1. HfFe4Si3F24 [I-42m]: ML-r2SCAN+U average electron effective mass 20 m₀